ML-r2SCAN+rVV10 gives H₁₀I₂N₈F₅ (P1̄) a formation energy of -0.50 eV/atom.